Output of a DFT surrogate (not first-principles results).

actinium copper antimonide Ac$_4$CuSb (space group P4/mcc), neutral V$_{\mathrm{Ac}}$ defect, actinium chemical potential at its upper limit by ML-DFT-r2SCAN -> formation energy 1.4 eV
Y$_3$Zr$_3$ScTaN$_8$ (space group R$\bar{3}$m), neutral V$_{\mathrm{N}}$ defect, nitrogen chemical potential at its upper limit by ML-DFT-r2SCAN -> formation energy 3.7 eV
calcium nickel sulfide CaNiS$_2$ (space group P4/nmm), neutral V$_{\mathrm{Ni}}$ defect, nickel chemical potential at its upper limit by ML-DFT-r2SCAN -> formation energy 1.0 eV
La3MnSi5 (space group Fm-3m), neutral Mn vacancy, Mn-rich by ML-DFT-r2SCAN -> formation energy 0.5 eV
ZnCrC2 (space group R-3m), neutral C vacancy, C-rich by ML-DFT-r2SCAN -> formation energy -0.2 eV
Y5Cd3 (space group Cmmm), neutral Y vacancy, Y-rich by ML-DFT-r2SCAN -> formation energy 1.5 eV
barium iron antimonide BaFe$_2$Sb$_2$ (space group I4/mmm), neutral V$_{\mathrm{Fe}}$ defect, iron chemical potential at its upper limit by ML-DFT-r2SCAN -> formation energy 0.2 eV
Sr$_4$P$_2$Se (space group I$\bar{4}$2d), neutral V$_{\mathrm{Se}}$ defect, selenium chemical potential at its upper limit by ML-DFT-r2SCAN -> formation energy 5.0 eV
intermetallic Ta$_2$Nb$_6$Mo (space group P$\bar{1}$), neutral V$_{\mathrm{Ta}}$ defect, tantalum chemical potential at its upper limit by ML-DFT-r2SCAN -> formation energy 3.1 eV
intermetallic Y$_3$In$_7$Zr (space group P6$_3$/mmc), neutral V$_{\mathrm{Zr}}$ defect, zirconium chemical potential at its upper limit by ML-DFT-r2SCAN -> formation energy 1.6 eV
Ag$_3$GeTe$_3$ (space group R$\bar{3}$), neutral V$_{\mathrm{Te}}$ defect, tellurium chemical potential at its upper limit by ML-r²SCAN+rVV10 -> formation energy 1.3 eV
LaNi$_2$TeN (space group Cmcm), neutral V$_{\mathrm{La}}$ defect, lanthanum chemical potential at its upper limit by ML-DFT-r2SCAN -> formation energy 5.0 eV
scandium osmium oxide Sc$_3$OsO (space group Cmcm), neutral V$_{\mathrm{O}}$ defect, oxygen chemical potential at its upper limit by ML-DFT-r2SCAN -> formation energy 6.4 eV
intermetallic La$_2$Cu$_{18}$Pd$_4$Pt (space group C2/c), neutral V$_{\mathrm{Pd}}$ defect, palladium chemical potential at its upper limit by ML-DFT-r2SCAN -> formation energy 1.6 eV
NaHIF$_7$ (space group P4$_2$/nbc), neutral V$_{\mathrm{H}}$ defect, hydrogen chemical potential at its upper limit by ML-DFT-r2SCAN -> formation energy 3.7 eV
Li5W7N12 (space group C2/m), neutral N vacancy, N-rich by ML-DFT-r2SCAN -> formation energy 1.6 eV